Within ML-r2SCAN+rVV10 and r2SCAN, orthorhombic SrBa₂Li₄P₄ (Immm, #71) is found to have a mean polar LO phonon energy of 31.8 meV.
Within ML-r2SCAN+rVV10, CaSO₄ (100) on a trigonal GeO₂ (011̄1) substrate, fit 2 is found to have an interfacial dipole of -0.68 eV.